Estimates, from a fitted model

Columns: ML-estimated volume per atom [Å³]; ML-estimated heat of formation [eV/atom]
Sn2BiH3N10 = 13.2 0.31
Si6H2BBrCl2 = 21 -0.41
NaLi2BAs2O8 = 11.3 -2.07
BGe8NO17.8S0.2 = 13.2 -1.85
MgGeTeSe6 (P-31c) = 25 -0.44
CoH3 = 5.8 0.09
Li5Ho10In18Sn = 24 -0.54
GaSb2 = 28 -0.14
K5LiGe2NiO8 = 16.0 -1.94
CaH6C2 = 9.3 -0.30
Cs4Ni4I3Br9 = 32 -1.17
Cs2GeSe3 = 38 -1.07
Ti9Fe3BiO9 = 12.0 -2.22
Al0.2Ni3Fe3.8P6O24 = 11.0 -2.15
Rb3Zn15O17 = 13.3 -1.79
Zn12.96FeCo0.04 = 14.5 -0.05
Ba2Sr4Zn3P6 = 26 -1.05
CaLi2O3N8H6 = 9.9 -0.61
Gd9BAu3Cl3O21 = 14.3 -2.66
Zn4Mg5S3O18 = 11.8 -2.27
TlP2I3O13 = 15.3 -1.09
Bi2Co3Te9 = 26 -0.20
TlTbI5 = 43 -1.15
NbO3Tl (Pnma) = 15.1 -2.28